{"compound": "rhombohedral Pd10Ba15C4N6", "space_group": "R-3m, #166", "method": "ML-r²SCAN+rVV10", "intraband plasma frequency [eV]": 1.7}
{"compound": "orthorhombic Al2Ba3F12", "space_group": "Pnnm, #58", "method": "ML-HSE06", "predicted VBM–CBM gap [eV]": 9.4}